Machine-learning estimates, not calculations

## lead(111)/tantalum hemicarbide (01−12) (anti-CdI2 type)
ML-r2SCAN+rVV10 results
remark: this method has passed no lab check, and failed one on pairs that react
work of separation (WoS): 2.3 J/m2

## hexagonal NdGa2(0001) with a tetragonal La2BiO2(101) overlayer
ML-r2SCAN+rVV10 results
work of interfacial separation: 1.93 J/m2

## Im-3m W(110) on R-3m KErS2(10-14)
ML-r2SCAN+rVV10 results
remark: this method failed a lab check: work of separation
work of interfacial separation: 1.38 J/m2

## orthorhombic calcium orthostannate (010) with a cubic zinc ferrite (111) overlayer
ML-r2SCAN+rVV10 results
work of interfacial separation: 1.95 J/m2

## cadmium(0001)/calcium titanate (100) (orthorhombic perovskite type)
ML-r2SCAN+rVV10 results
remark: this method failed a lab check: a work of adhesion's change between two substrates
work of separation (WoS): 0.52 J/m2

## cubic cadmium sulfide (110) with an orthorhombic Sr2SnS4(010) overlayer
ML-r2SCAN+rVV10 results
work of interfacial separation: 0.74 J/m2

## I4/m Ti5Se4(110) on Im-3m Ta(110)
ML-r2SCAN+rVV10 results
work of interfacial separation: 2.39 J/m2

## cubic zinc aluminate (111) with a rhombohedral sodium bismuthate (0001) overlayer
ML-r2SCAN+rVV10 results
work of interfacial separation: 2.11 J/m2

## gallium selenide (0001) [P-6m2] with a cubic tetrairon nitride (100) overlayer
ML-r2SCAN+rVV10 results
remark: this method failed a lab check: work of separation
work of interfacial separation: 1.34 J/m2

## tetragonal gold(I) bromide (001) with a tetragonal AlInP2(100) [zincblende (110)] overlayer
ML-r2SCAN+rVV10 results
work of interfacial separation: 0.2 J/m2

## vanadium(110)/gallium phosphate (01−12) (berlinite type)
ML-r2SCAN+rVV10 results
remark: this method failed a lab check: a work of adhesion's change between two substrates
work of separation (WoS): 2.43 J/m2

## Pnma SrRuO3(010) on P4/mmm CuAu(101)
ML-r2SCAN+rVV10 results
work of interfacial separation: 1.77 J/m2

## hexagonal yttrium disilicide (10-11) with a monoclinic molybdenum dioxide (010) overlayer
ML-r2SCAN+rVV10 results
work of interfacial separation: 1.65 J/m2

## rhombohedral nickel carbide (10-14) with a cubic YPt2(110) overlayer
ML-r2SCAN+rVV10 results
work of interfacial separation: 3.86 J/m2

## Pm-3m ScPd3(111) on P63/mmc CrSb(0001)
ML-r2SCAN+rVV10 results
work of interfacial separation: 1.93 J/m2

## Pm-3m Ti3InN(110) on F-43m TiCoSb(110)
ML-r2SCAN+rVV10 results
remark: this method failed a lab check: work of separation
work of interfacial separation: 3.7 J/m2